# Predictions of a model fitted to DFT for real and hypothetical materials (not calculations)

Q: What does ML-r2SCAN on a learned potential's paths give for N vacancy (V_N) diffusion in ZnGa₂ZrN₄ (space group I-42m) (ion charge: -3, path: the easiest)?
A: The migration barrier is 1.47 eV.